Crystal & Theory & Interface energy per unit area [J/m²] \\
\hline
Nb3Ge on GaN(0001) & ML-r²SCAN & 0.8 \\
TaRh$_{3}$ contact to 6H-SiC(0001) & ML-r²SCAN & 0.9 \\
HfGe contact to InAlAs$_{2}$(001) & ML-r²SCAN & 0.6 \\
ZrGe on BeTe(001) & ML-r²SCAN & 0.7 \\
CaAg contact to H-terminated diamond(001) & ML-r²SCAN & 0.7 \\
Sc contact to c-BN(110) & ML-r²SCAN & 0.3 \\
V$_{2}$AlC contact to BeTe(110) & ML-r²SCAN & 1.0 \\
TiRh$_{3}$ contact to ZnO(000$\bar{1}$) & ML-r²SCAN & -0.4 \\